A fitted model's guesses for real and hypothetical materials

ML-r2SCAN run on Ni6Si5 (space group Ibam) finished: G = 86 GPa
ML-r2SCAN run on LuRhAl (space group #62) finished: K_0 = 124 GPa
ML-r2SCAN run on Mg4Zn3O7 (space group #12) finished: total (electronic + ionic) dielectric constant = 14.4
ML-r2SCAN+rVV10 with HSE06 band edges run on Pnma Ca3SiO(001) on I4/mmm La2O2Te(103) finished: VBO (Ca3SiO relative to La2O2Te) = 2.21 eV
ML-r2SCAN with HSE06 band edges run on BaSbO2Cl (space group #63), Sb-site Si (Si_Sb) (remark: further charges may be stable) finished: (0/−1) defect level above the top of the valence band = 2.11 eV
ML-r2SCAN with HSE06 band edges run on BaGe2S5 (space group #64), Ba-site Tb (Tb_Ba) (remark: further charges may be stable; 4f levels left out) finished: (+1/0) defect level above the top of the valence band = 2.20 eV
ML-r2SCAN run on PtSr on amorphous SiO2 (remark: a learned potential made the glass) finished: unrelaxed W_sep = 1.69 J/m²
ML-r2SCAN run on MgSeO4·Rb2O (space group C2/c) finished: m_h* = 9.1 m_e
ML-r2SCAN+rVV10 with HSE06 band edges run on K (110) on a MgCO3 (10−14) substrate finished: φ_Bn = 1.08 eV
ML-r2SCAN run on Al3Cu3S4O2 (space group P2) finished: m_h* = 2.01 m_e
ML-r2SCAN run on CaCd on a ZrO2 substrate (remark: a learned potential made the glass) finished: unrelaxed W_sep = 2.79 J/m²
ML-r2SCANh run on BeCdSi2As4 (space group #82) finished: total (electronic + ionic) dielectric constant = 11.6
ML-r2SCAN+rVV10 run on YPd3 (100) grown on Pd (111) (remark: this method failed a lab check) finished: interface separation energy = 3.92 J/m²
ML-r2SCAN+rVV10 with HSE06 band edges run on Zn (0001)/WSSe monolayer (S side down) junction (remark: this method failed a lab check) finished: φ_Bn = 0.37 eV
ML-r2SCAN with HSE06's shift run on non-crystalline (La0.75Y0.25)2O3 (remark: a learned potential made the glass; this method failed a lab check) finished: estimated Tauc bandgap E_g = 4.94 eV
ML-r2SCAN run on crystalline Zr3Nb on a ZrO2 substrate (remark: a learned potential made the glass; this method failed a lab check) finished: WF_eff = 3.60 eV